Estimates for ideal, clean interfaces

| formula | theory | work of separation [J/m²] |
|---|---|---|
| ZrGe$_2$(001) on top of TmMg(100) | ML-r2SCAN+rVV10 | 2.69 |